# Neural-network predictions for possibly hypothetical materials (not first-principles results)

Calculations on kovdorskite (Mg2(PO4)(OH)·3H2O) with ML-r2SCAN meta-GGA yield a valence-band hole effective mass of 13.9 m_e. With ML-r2SCAN+rVV10, we obtain for Au4 Cs6 Sn2 Te1 (space group R-3) a valence-band hole effective mass of 2.84 m_e. Calculations on Fe2 Nb4 O13 (space group P-1) with ML-r2SCAN+U yield a valence-band hole effective mass of 10.3 m_e. With ML-r2SCAN meta-GGA, we obtain for F5 Li2 Pb1 Rb1 (space group P4/mmm) a valence-band hole effective mass of 2.57 m_e. With ML-r2SCAN meta-GGA, we obtain for CsK2Zr2TlF12 (space group P3m1) a valence-band hole effective mass of 10.2 m_e. With ML-r2SCAN meta-GGA, we obtain for Ba6 Cr2 Ge3 O23 P2 (space group Pm) a valence-band hole effective mass of 14.6 m_e. With ML-r2SCAN meta-GGA, we obtain for F6 Hf1 Mg1 (space group R-3) a valence-band hole effective mass of 9.2 m_e. With ML-r2SCAN+rVV10, we obtain for Ba3 Cl1 Ga1 S4 (space group Pnma) a valence-band hole effective mass of 1.67 m_e. Calculations on Ge2 Rb2 Se5 (space group C2/c) with ML-r2SCAN+rVV10 yield a valence-band hole effective mass of 2.83 m_e. Calculations on Ga1 P2 Y1 (space group P-4m2) with ML-HSE06 with spin-orbit coupling where it matters, averaged at 300 K, over all directions yield an average hole effective mass (HSE06) of 0.61 m_e. Calculations on Ag1 Cs3 K2 Sb2 (space group P42/mmc) with ML-r2SCAN+rVV10 yield a valence-band hole effective mass of 1.53 m_e. Calculations on silver titanyl phosphate (space group P3) with ML-r2SCAN meta-GGA yield a valence-band hole effective mass of 11.2 m_e. With ML-r2SCAN meta-GGA, we obtain for B1 F1 Mg2 O3 (space group R-3c) a valence-band hole effective mass of 4.3 m_e. Calculations on H6 Ir1 Li1 Na2 (space group Fm-3m) with ML-r2SCAN meta-GGA yield a valence-band hole effective mass of 9.6 m_e. With ML-r2SCAN meta-GGA, we obtain for Ag1 F7 P1 (space group P21/c) a valence-band hole effective mass of 6.1 m_e. With ML-r2SCAN+rVV10, we obtain for C7H5Cl6OSb (space group P21/m) a valence-band hole effective mass of 5.6 m_e. With ML-r2SCAN+rVV10, we obtain for In1 P2 S3 Se2 (space group P4bm) a valence-band hole effective mass of 2.02 m_e. With ML-r2SCAN+rVV10, we obtain for C8H8O3Sn (space group P21/c) a valence-band hole effective mass of 4.5 m_e. With ML-r2SCAN meta-GGA, we obtain for distrontium silicide (space group Pnma) a valence-band hole effective mass of 0.62 m_e. Calculations on Bi3 S6 Te1 (space group P-1) with ML-r2SCAN+rVV10 yield a valence-band hole effective mass of 1.03 m_e. Calculations on C1 In4 S7 (space group Pmn21) with ML-r2SCAN meta-GGA yield a valence-band hole effective mass of 2.08 m_e. With ML-r2SCAN+rVV10, we obtain for Ba3ZrC14O9F8 (space group P21/c) a valence-band hole effective mass of 11.1 m_e. With ML-r2SCAN meta-GGA, we obtain for O8 Pt1 Zr3 (space group I-42m) a valence-band hole effective mass of 2.78 m_e. Calculations on Cl2 Ni1 Se2 W1 (space group P3m1) with ML-r2SCAN+rVV10 yield a valence-band hole effective mass of 1.31 m_e. With ML-r2SCAN meta-GGA, we obtain for La6Si6RhWO24 (space group Cm) a valence-band hole effective mass of 22.4 m_e. Calculations on C28H22Cl2AuN6O2S2 (space group P-1) with ML-r2SCAN+rVV10 yield a valence-band hole effective mass of 9.9 m_e. Calculations on Cl3 I1 Sb4 Se1 Te3 (space group Pnma) with ML-r2SCAN+rVV10 yield a valence-band hole effective mass of 0.77 m_e. With ML-r2SCAN+U, we obtain for yttrium oxyfluoride (space group Fm-3m) a valence-band hole effective mass of 1.97 m_e. With ML-r2SCAN+rVV10, averaged at 300 K, we obtain for AgAlS2O8 (space group P-1) an avg. mh* of 6.1 m_e. With ML-r2SCAN meta-GGA, we obtain for YSr2MnH6 (space group Fm-3m) a valence-band hole effective mass of 3.9 m_e. With ML-r2SCAN meta-GGA, we obtain for VGa4Sb3O16 (space group P21212) a valence-band hole effective mass of 4.2 m_e. Calculations on Ga6 Ge3 K2 S14 (space group Pnnm) with ML-r2SCAN+rVV10 yield a valence-band hole effective mass of 2.34 m_e.